Estimates, from a fitted model

# ML-estimated bandgap [eV]; ML-estimated Debye temperature [K]; ML-estimated melting point [kelvin]; ML-estimated thermal conductivity k [W/(m K)]
BiMnTe$_{2}$I 0.8 140 988 0.79
CsGeAsS$_{5}$ 2.6 190 827 1.02
CuSn0.39Sb0.61Se2 0.9 210 838 1.33
Al$_{3}$CdO$_{6}$Rb 4.7 440 1789 2.69
yttrium thulium sulfide Y$_{3}$Tm$_{5}$S$_{12}$ (No. 11) 2.4 290 1830 1.82
NbNaTeO$_{6}$ (No. 161) 3.2 440 1398 3.22
K2CuSe2 1.5 200 918 1.08
HAs$_{3}$In$_{4}$O$_{12}$ 3.6 300 1143 1.86
barium tin indium oxide BaSn$_{0.8}$In$_{0.2}$O$_{2.9}$ (No. 221) 3.4 480 1962 4.85
GaSBr 3.6 190 846 2.19
calcium magnesium zinc nitride CaMg$_{1.4}$Zn$_{0.6}$N$_{2}$ 2.8 590 1622 6.1
RbP$_{3}$S$_{2}$O$_{12}$ 6.2 320 714 2.22
Cd$_{3}$Nd$_{2}$As$_{4}$Se$_{16}$ 1.5 180 932 0.68
barium mercury lead selenide BaHgPbSe$_{4}$ 1.7 150 1010 0.419
Ce0.96Pr0.04Ba4Si12 0.64 330 1490 5.7
LiCuAs2S4 1.7 270 742 1.47